ML-r²SCAN gives Ca4BeSi3Ge4 (space group R-3m, no. 166) an ε2^inter(1 eV) of 8.9.
ML-r2SCAN+rVV10 predicts that a face-centered cubic aluminum(111)/M'-type gadolinium tantalate (001) junction has an interface dipole barrier of 0.30 eV.
ML-r2SCAN+rVV10 gives P42/mnm RuO2(101) on F-43m GaP(110) an interface dipole barrier of 0.32 eV.
ML-r2SCAN+rVV10 and r2SCAN predicts that Ba5Ga2Se8 (space group Cmce, no. 64) has a frequency of the highest polar LO mode of 278 cm⁻¹.